Machine-learning estimates, not calculations

With ML-predicted r2SCAN+rVV10, we obtain for SrTiO$_{3}$(110) on a SiC$_{2}$N$_{4}$(110) substrate a work per unit area to separate the interface into two free surfaces of 0.96 J m-2.
Calculations on Pm-3m Cu3Au(110) on P4/mmm MnPd(001) with ML-predicted r2SCAN+rVV10 yield a work per unit area to separate the interface into two free surfaces of 2.99 J m-2.